Machine-learning estimates for materials that may not exist (not first-principles results).

When HfTiAl5ZnFe3 in Cmcm, No. 63 is calculated with ML-DFT (r2SCAN), the E_coh is 4.29 eV per atom.